Estimates, from a fitted model

pretty sure the ML-estimated bulk modulus of the Hf-Bi compound HfBi is 78 GPa
Re: ML-estimated compression modulus of GaClO
It's 7.7 GPa.
the Ru-Ni compound Ru$_2$Ni$_{17}$'s ML-estimated bulk modulus B is 211 gigapascals.
A: the manganese niobium cobalt oxide MnNbCo$_2$O$_6$ has an ML-estimated bulk modulus of 114 GPa.